crystal & space group & system & method & remark & result \\
\hline
P63/mmc CuScO2(11-22) on I-4 Cu2ZnGeSe4(100) & - & - & ML-r2SCAN+rVV10 with HSE06 band edges & - & valence-band edge of CuScO$_2$ above that of Cu$_2$ZnGeSe$_4$ -0.77 eV \\
interface of InGaAs (In fraction 0.75) with AlGaSb (Al fraction 0.9375), pseudomorphic on In$_{0.1875}$Al$_{0.8125}$Sb(001) & - & - & ML-HSE06+SOC & this method failed a lab check & conduction-band edge of Al$_{0.9375}$Ga$_{0.0625}$Sb above that of In$_{0.75}$Ga$_{0.25}$As 1.45 eV \\
barium zirconium sulfide (Ba$_3$ZrS$_5$) & I4/mcm & (103) slab, from the bulk band edges & ML-hybrid DFT (HSE06) & - & VBM depth below vacuum 4.07 eV \\
Cs2Ta2Al12O23 & P312 & carriers: electrons & ML-HSE06 with spin-orbit coupling where it matters, over all directions & - & CBM effective mass 3.6 m₀ \\
In2AsP & P3m1 & neutral In vacancy, In-rich & ML-r2SCAN+rVV10 & - & defect formation energy 4.02 eV \\
Dy2Cu2Sn6W2O19 & R3 & - & ML-HSE06 with spin-orbit coupling where it matters, averaged at 300 K, over all directions & - & HSE06 mean hole effective mass m$_h$* 4.6 m₀ \\
amorphous Y0.8Si0.2O1.31Ga0.33 on GaN & - & - & ML-r2SCAN with hybrid band edges & a learned potential made the glass; this method failed a lab check & electron tunneling barrier 1.39 eV \\
ScTi$_3$ intermetallic & P6$_3$/mmc & (10$\bar{1}$0) slab & ML-DFT (r2SCAN) & - & surface energy γ 1.74 J/m^2 \\